ML-r2SCAN gives amorphous As32Te62Se6 (remark: a learned potential made the glass) a static dielectric constant of 27.1.
ML-r²SCAN+rVV10 gives amorphous Si4S62Ge34 (remark: a learned potential made the glass) a ρ of 2.76 g/cm3.
ML-r²SCAN+rVV10 with HSE06 band edges gives F-43m ZnSe(110) on top of P21/c HfO2(11-1) a VBO (ZnSe − HfO2) of 2.26 eV.
ML-PBE0 gives InGa2AlO6 (Pna21) an estimated electronic band gap of 5.00 eV.
ML-r²SCAN+rVV10 predicts that the (10-10) Sr2Cd2Sb2Se3O2 surface (P-3m1) has an ionization potential (IP) of 4.30 eV.
ML-r2SCAN predicts that the (111) surface of Fe3NiH (Pm-3m) has an electron work function of 4.85 eV.
ML-r2SCAN gives the (010) Na2NbNi2SbO8 surface (P1) an ionization potential (IP) of 4.93 eV.
ML-r2SCAN gives O in the Ag matrix (T = 800 K) a ΔG_seg (bulk → GB) of -0.33 eV.
ML-r²SCAN with HSE06 band edges gives PtSn on top of Si(111) (remark: this method failed a lab check) a Schottky barrier height for electrons of 0.72 eV.
ML-HSE06 predicts that Cr(Ge) in La3CuGeS7 (P63) (remark: further charges may be stable) has a (+/0) defect level above the top of the valence band of 0.35 eV.
ML-r²SCAN+rVV10 gives PdBi2/ZrNCl monolayer an unrelaxed interfacial cleavage energy of 0.29 J/m2.
ML-r2SCAN gives Ra3SnRuO7 (Cmcm) a shear modulus of 55 GPa.
ML-HSE06 gives PtGe3O8 (Cmmm) a formation energy of -1.40 eV per atom.
an ML model of a dielectric-dependent hybrid+SOC predicts that the interface of CaHf0.25Ti0.75O3 with NaSbO3 on a (001) Ca0.5Pb0.5Zr0.75Ti0.25O3 substrate (remark: this method failed a lab check) has a VBO (CaHf0.25Ti0.75O3 − NaSbO3) of 0.62 eV.
ML-r²SCAN+U+rVV10 predicts that Cs2VCl6 (P21/c) has an estimated electronic band gap of 0.86 eV.
ML-r²SCAN, quasi-harmonic to first order gives TiZn3As3 (R-3m) a direction-averaged linear expansion coefficient α_L(300 K) computed with the r2SCAN functional of 15.0 10⁻⁶/K.